According to ML-r²SCAN+rVV10, orthorhombic Fe2Ag2Ge3Bi6Se16 [Pmna] has an energy distance from the lowest conduction band to the next of 0.0 eV.